# ML estimates for materials that may not exist (not first-principles results)

formula; space group; case; method; remark; result
Be2GeSiP4; I-4; S-on-P substitution, under the most favorable growth conditions for the defect; ML-r2SCAN with HSE06 band edges; further charges may be stable; energy of defect formation with the Fermi level at the gap centre 1.0 eV
Hf3Ge2 on 3C-SiC(110); -; -; ML-r2SCAN with HSE06 band edges; this method failed a lab check; Schottky barrier to the conduction band 0.5 eV